Rough figures, taken from calculations and perturbed at random

* monoclinic HfO2, 1NN complex of a single Zr atom replacing Hf with the Si_Hf substitutional defect: approximate HSE06 binding energy with pair and constituents neutral 0.29 eV